ML estimates for real and hypothetical materials.

I on Se's site in Rb6La5Np3Ga2Se16 (P1) was studied in ML-r2SCAN with HSE06 band edges (remark: further charges may be stable), where its ε(0/−) − E$_{v}$ equals 1.67 eV.

Within ML-r2SCAN+rVV10 with HSE06 band edges, fcc Pt(110) deposited on trigonal BaSb$_{2}$O$_{6}$(10$\bar{1}$1) (remark: this method failed a lab check) is found to have a Schottky barrier height for electrons of 1.56 eV.

Within ML-r2SCAN+rVV10, the PdSe$_{2}$ monolayer/Ag(100) interface is found to have a work of separation without relaxation of 1.00 J m-2.

Within ML-r2SCAN+rVV10, a dilute Cr solute in As (Cmce) is found to have a dissolution energy from the elemental solute of 0.58 eV.

Within ML-r²SCAN, C4CoNiY4 (Cmc2_1) is found to have an electrical resistivity at 300 K of 76 uOhm cm.

AgSb$_{2}$In$_{4}$ (C2/m, #12) was studied in ML-r²SCAN, where its plasma energy equals 4.64 eV.

Within ML-r²SCAN, Zr$_{2}$Ni$_{2}$Sn (P4/mbm, #127) is found to have a bulk modulus B of 144 GPa.

Within ML-HSE06+SOC, the junction between AlGaSb (Al fraction 0.125) and InAlAs (In fraction 0.5625), pseudomorphic on GaSb(001) (remark: this method failed a lab check) is found to have a barrier height for electrons going from the first layer to the second layer of -0.46 eV.

RhIrCuGa (F-43m) was studied in ML-r²SCAN, where its plasma energy equals 6.10 eV.

Within ML-HSE06, Th3PS2 (Immm) is found to have a predicted E$_{gap}$ of 0.00 eV.

Within ML-r²SCAN, the (100) surface of Ba2Fe2P2N (C2/m) (from the bulk band edges) is found to have an ionisation energy of 3.06 eV.

In0.875Al0.125P/In0.5Ga0.5P on InP(001) was studied in ML-HSE06+SOC (remark: this method failed a lab check), where its barrier height for electrons going from the first layer to the second layer equals 0.03 eV.